ML-r2SCAN+rVV10 with HSE06 band edges gives the In (101)–1L-MoSSe (S side down) interface (remark: this method failed a lab check) an n-type SBH of 0.18 eV.
ML-r2SCAN with HSE06 band edges predicts that a fluorine interstitial defect in Li6AsI3 (Ibca, #73) (under the most favorable growth conditions for the defect) (remark: further charges may be stable) has a formation energy with the Fermi level at midgap of 1.03 eV.
ML-DFT-r2SCAN predicts that MgAlCdIn2AgSe7 (Cm) has a lattice contribution to the thermal conductivity at 300 K (directional average, single isotope per element, r2SCAN + BTE) of 1.40 W m-1 K-1.
ML-DFT-r2SCAN gives Li2Sr3Sn2Te4Se2 (R-3m, #166) an electronic contribution to the dielectric constant of 8.3.
ML-DFT-r2SCAN gives a NiTa2(331) slab (Fd-3m, #227) a surface energy γ of 2.82 J/m2.
ML-DFT-r2SCAN gives TiC on ZnO(10-10) an areal energy density of the interface of -1.61 J/m2.
an ML model of the study of adsorption in HSE06 (starting from r2SCAN's structures) gives a CsAgSn3(100) slab (I4mm, #107) a ΔE_ads(NH3) at the HSE06 level of -0.50 eV.
ML-DFT-r2SCAN predicts that a-Ge11Se47Te42 (remark: a learned potential made the glass) has a total dielectric constant (electronic + ionic) of 18.2.
ML-r2SCAN with HSE06 band edges predicts that Tl on c-BN(001) (remark: this method failed a lab check) has an n-type SBH of 2.99 eV.
ML-DD-r2SCANH with spin-orbit coupling gives Li2Ag4Ge3Te3S6 (Pmma) a predicted band gap Eg of 1.76 eV.
ML-r2SCAN+rVV10 predicts that orthorhombic InGaN2 (100) [wurtzite (11-20)] on t-HfO2 (101) (remark: this method failed a lab check) has a work of interfacial separation of 1.72 J/m2.
ML-DFT-r2SCAN predicts that TaIn2Fe3Ni12Ag2 (Pm, #6) has a bare plasma frequency ωpl of 2.94 eV.
ML-HSE06 with spin–orbit coupling predicts that the GaP/AlPSb (43.75% Sb) heterojunction on a (110) GaAs substrate (remark: this method failed a lab check) has a CBO (AlP0.5625Sb0.4375 relative to GaP) of -0.29 eV.
ML-r2SCAN+rVV10 predicts that Si3As2Se3 (R-3m, #166) has a bulk modulus K of 37.7 GPa.
ML-r2SCAN+rVV10 predicts that a-Zr0.38Ti0.26Sc0.22La0.14O1.82 (remark: a learned potential made the glass) has a formation energy of -3.64 eV/atom.
ML-DFT-r2SCAN predicts that Na2HgSiO4 (I-42m) has a static εr of 9.4.